Output of a DFT surrogate for known or invented materials.

[ML-r2SCAN] MgCu3Ge8O20 (C2/m): bulk modulus under hydrostatic loading = 95 GPa
[ML-r2SCAN] Ti2CN (P4/mmm, no. 123): bulk modulus under hydrostatic loading = 283 GPa
[ML-r2SCAN] Ta3Nb3Ir2 (Pmm2): bulk modulus under hydrostatic loading = 248 GPa
[ML-r2SCAN] NiPt12Zn3 (P4/mmm): bulk modulus under hydrostatic loading = 240 GPa
[ML-r2SCAN] VNbP2 (Pmn21, no. 31): bulk modulus under hydrostatic loading = 167 GPa
[ML-r2SCAN] Ca16RuSi7O32 (Cm, no. 8): bulk modulus under hydrostatic loading = 101 GPa
[ML-r2SCAN] Ni2Ir (Immm): bulk modulus under hydrostatic loading = 250 GPa
[ML-r2SCAN] RuNb3(AsO4)6 (R3): bulk modulus under hydrostatic loading = 48 GPa
[ML-r2SCAN+rVV10] Na5InTe3 (P21/c, no. 14): bulk modulus under hydrostatic loading = 21 GPa
[ML-r2SCAN] Rb4Y3Mn3O9 (Cmce, no. 64): bulk modulus under hydrostatic loading = 68 GPa
[ML-r2SCAN] Zr4TiRu5 (P4/mmm): bulk modulus under hydrostatic loading = 198 GPa
[ML-r2SCAN] Zr2TiC3 (R-3m, no. 166): bulk modulus under hydrostatic loading = 239 GPa
[ML-r2SCAN+rVV10] Ta2Pt3Se8 (Pbam): bulk modulus under hydrostatic loading = 27 GPa
[ML-r2SCAN+U+rVV10] C5H11MnNO6 (Cc, no. 9): bulk modulus under hydrostatic loading = 23 GPa
[ML-r2SCAN] YMn3Ga2 (P6/mmm, no. 191): bulk modulus under hydrostatic loading = 79 GPa
[ML-r2SCAN] Zr2Ni2Rh4OF21 (I4/mmm, no. 139): bulk modulus under hydrostatic loading = 120 GPa
[ML-r2SCAN] Pd7Ag (Fm-3m, no. 225): bulk modulus under hydrostatic loading = 173 GPa
[ML-r2SCAN] Li3Al3SiGe2 (Fmm2, no. 42): bulk modulus under hydrostatic loading = 61 GPa
[ML-r2SCAN] SrRuNiAs2 (P63/m, no. 176): bulk modulus under hydrostatic loading = 76 GPa
[ML-r2SCAN] Hf3Sn11 (Immm, no. 71): bulk modulus under hydrostatic loading = 72 GPa
[ML-r2SCAN] TaFe3ReB13 (Pmma, no. 51): bulk modulus under hydrostatic loading = 284 GPa
[ML-r2SCAN+rVV10] Ti2Zn3In9Cu4Te20 (Pm, no. 6): bulk modulus under hydrostatic loading = 39 GPa
[ML-r2SCAN] Zr2AgCd (P4/mmm, no. 123): bulk modulus under hydrostatic loading = 103 GPa
[ML-r2SCAN] TaNiPtLa (I-4m2, no. 119): bulk modulus under hydrostatic loading = 132 GPa